Estimated by a model fitted to DFT

formula; theory; remark; work of separation W_sep [J/m²]
ZrC(100) (Fm-3m)/V3Sn(100) (Pm-3n); estimated r2SCAN+rVV10; -; 3.51
NbAs2(20-1) (C2/m)/BaMg2As2(10-11) (P-3m1); estimated r2SCAN+rVV10; this method failed a lab check: work of separation; 0.85
TiSi2(111) (Fddd)/MoSi2(001) (I4/mmm); estimated r2SCAN+rVV10; -; 2.65
P63/mmc NbSe2(0001) on F-43m AlSb(110); estimated r2SCAN+rVV10; this method failed a lab check: work of separation; 0.54